# Predictions of a model fitted to DFT for real and hypothetical materials (not calculations)

[ML-r2SCAN+rVV10] amorphous Sr64Al36 oxide (remark: a learned potential made the glass): density = 4.04 g/cm^3
[ML-r2SCAN+rVV10] La₀.₄₈Si₀.₁₈Hf₀.₁₇Al₀.₁₇O₁.₆₇₅ glass (remark: a learned potential made the glass): density = 5.78 g/cm^3
[ML-r2SCAN] Co₀.₄₆La₀.₁₉Hf₀.₁₈Fe₀.₁₇ glass (remark: a learned potential made the glass): density = 8.99 g/cm^3
[ML-r2SCAN+rVV10] BZrOxNy glass (B:Zr = 58:42, O:N = 50:50) (remark: a learned potential made the glass): density = 3.97 g/cm^3
[ML-r2SCAN+rVV10] amorphous Y55Zr31Cu14 oxide (remark: a learned potential made the glass): density = 5.35 g/cm^3
[ML-r2SCAN+rVV10] Ge₀.₃₈Sb₀.₂₁S₀.₄₁ glass (remark: a learned potential made the glass): density = 4.27 g/cm^3
[ML-r2SCAN+rVV10] W₀.₈₁Sr₀.₁₉O₂.₆₂ glass (remark: a learned potential made the glass): density = 5.49 g/cm^3
[ML-r2SCAN] Fe₀.₇₃Al₀.₂₇ glass (remark: a learned potential made the glass): density = 6.37 g/cm^3
[ML-r2SCAN+rVV10] Al₀.₅₅Y₀.₃₉Nb₀.₀₆O₁.₅₆ glass (remark: a learned potential made the glass): density = 4.20 g/cm^3
[ML-r2SCAN+rVV10] amorphous As58Sb16S26 (remark: a learned potential made the glass): density = 4.45 g/cm^3
[ML-r2SCAN+rVV10] Ta₀.₅₉Hf₀.₂₅Si₀.₁₆O₂.₂₉₅ glass (remark: a learned potential made the glass): density = 7.07 g/cm^3
[ML-r2SCAN+rVV10] amorphous Si83Hf17 oxynitride with 18% N (remark: a learned potential made the glass): density = 3.50 g/cm^3
[ML-r2SCAN+rVV10] Al₀.₄₄Ta₀.₄₂Hf₀.₁₄O₁.₉₉ glass (remark: a learned potential made the glass): density = 6.47 g/cm^3
[ML-r2SCAN+rVV10] amorphous C94Ca6 oxynitride with 27% N (remark: a learned potential made the glass): density = 3.26 g/cm^3
[ML-r2SCAN+rVV10] amorphous Si72Sc28 oxide (remark: a learned potential made the glass): density = 2.62 g/cm^3
[ML-r2SCAN] amorphous Ca70Ti19Sc11 (remark: a learned potential made the glass): density = 2.05 g/cm^3
[ML-r2SCAN+rVV10] Hf₀.₅₆Ti₀.₂₉B₀.₁₁Sc₀.₀₄O₁.₉₂₅ glass (remark: a learned potential made the glass): density = 7.11 g/cm^3
[ML-r2SCAN+rVV10] amorphous In70Hf18Zn12 oxide (remark: a learned potential made the glass): density = 7.30 g/cm^3
[ML-r2SCAN] amorphous Co73Ti11W6B10 (remark: a learned potential made the glass): density = 9.00 g/cm^3
[ML-r2SCAN+rVV10] Al₀.₂₇Ge₀.₅₈Sb₀.₁₅ glass (remark: a learned potential made the glass): density = 4.98 g/cm^3
[ML-r2SCAN+rVV10] Hf₀.₄₈Al₀.₃₁Si₀.₂₁O₁.₈₄₅ glass (remark: a learned potential made the glass): density = 6.26 g/cm^3
[ML-r2SCAN+rVV10] Te₀.₇₈Ti₀.₁₈Ga₀.₀₄O₁.₉₈ glass (remark: a learned potential made the glass): density = 5.27 g/cm^3
[ML-r2SCAN+rVV10] Sn₀.₁Ge₀.₁Sb₀.₂₆Te₀.₅₄ glass (remark: a learned potential made the glass): density = 5.87 g/cm^3
[ML-r2SCAN+rVV10] amorphous Si40As11Sb15Te34 (remark: a learned potential made the glass): density = 4.50 g/cm^3
[ML-r2SCAN+rVV10] amorphous Ta52La19Se29 (remark: a learned potential made the glass): density = 10.43 g/cm^3
[ML-r2SCAN+rVV10] AlSrCaOxNy glass (Al:Sr:Ca = 70:17:13, O:N = 83:17) (remark: a learned potential made the glass): density = 3.31 g/cm^3
[ML-r2SCAN+rVV10] Ge₀.₂₁Si₀.₁Te₀.₃₁Se₀.₃₈ glass (remark: a learned potential made the glass): density = 4.49 g/cm^3
[ML-r2SCAN+rVV10] Si₀.₇₇Hf₀.₁₁Al₀.₀₈Ga₀.₀₄O₁.₉₄ glass (remark: a learned potential made the glass): density = 2.96 g/cm^3
[ML-r2SCAN+rVV10] La₀.₄₆Ta₀.₃₆Si₀.₁₈O₁.₉₅ glass (remark: a learned potential made the glass): density = 6.43 g/cm^3
[ML-r2SCAN+rVV10] AlHfSiOxNy glass (Al:Hf:Si = 74:17:9, O:N = 70:30) (remark: a learned potential made the glass): density = 4.54 g/cm^3
[ML-r2SCAN+rVV10] B₀.₆₄Si₀.₃₁Ti₀.₀₅O₁.₆₈ glass (remark: a learned potential made the glass): density = 2.06 g/cm^3
[ML-r2SCAN+rVV10] amorphous Zn65Ga19Al10In6 oxide (remark: a learned potential made the glass): density = 5.28 g/cm^3